A fitted model's guesses.

HfLi₄Te₄ [No. 121] / ML-r²SCAN+SOC / conduction-band spin splitting: 7.2 meV